Estimates, from a fitted model

Columns: ML-estimated direct gap [eV]; ML-estimated compression modulus [GPa]; ML-estimated atomic volume [Å³/atom]; ML-estimated static dielectric constant
V2Cu3Lu4S14, 1.13, 69, 19.94, 14.8
Au2S4O11, 3.13, 17.4, 15.29, 6.0
Na2Bi4Se6S, 1.05, 37.9, 27.5, 76
Eu3Tl2Ba2S8 (I-43d), 1.29, 47.6, 26.9, 15.9
FeAl2, 0.84, 134, 13.07, 48.2
BeTl2Sb3I13, 2.00, 13.4, 40.4, 16.5
ZrZnN2, 3.36, 174, 12.35, 35.2
CdCr6Se10, 1.07, 74, 21.1, 12.7